Learned estimates of DFT results for possibly hypothetical materials (not calculations).

| compound | symmetry | case | theory | ionization energy [eV] |
|---|---|---|---|---|
| Li6VCl8 Suzuki phase | - | (3 1 1)-oriented surface, from the bulk band edges | ML-r²SCAN+U+rVV10 | 5.46 |
| Fe6Si4Ni4O21 | C2221 | (132) surface, from the bulk band edges | ML-HSE | 7.79 |
| tetragonal Tl2VF4 | I4/mmm, no. 139 | (0 0 1)-oriented surface, from the bulk band edges | ML-HSE | 3.72 |
| orthorhombic RbTe4 | Pbcm, no. 57 | (0 1 0)-oriented surface, from the bulk band edges | ML-r²SCAN | 4.12 |
| monoclinic Be22Zn18Ag3Au3S26 | P2/c, no. 13 | (1 1 -1)-oriented surface, from the bulk band edges | ML-r²SCAN | 4.58 |
| cubic magnesium telluride | F-43m, no. 216 | (1 0 0)-oriented surface, from the bulk band edges | ML-r²SCAN | 6.95 |
| monoclinic CaAgScTe3 | C2/m, no. 12 | (4 0 -1)-oriented surface, from the bulk band edges | ML-r²SCAN | 4.61 |
| Al2Te3 | Imm2 | (130) surface, from the bulk band edges | ML-HSE | 5.89 |
| Ga2Ge2O7 | P21/c | (011) surface, from the bulk band edges | ML-r²SCAN | 8.64 |
| tetragonal HfGe2S6 | P42/m, no. 84 | (1 0 0)-oriented surface, from the bulk band edges | ML-HSE | 6.87 |
| C8H6CuN3 | P21/c | (11-2) surface, from the bulk band edges | ML-HSE | 5.49 |
| tetragonal Mg2HgSe3 | I-4m2, no. 119 | (1 1 2)-oriented surface, from the bulk band edges | ML-r²SCAN+rVV10 | 6.08 |